Predictions of a model fitted to DFT for known or invented materials (not first-principles results).

compound, functional, remark, electron barrier [eV]
Ni2In3 on N-terminated diamond(111), ML-r2SCAN with HSE06 band edges, this method failed a lab check, 0.62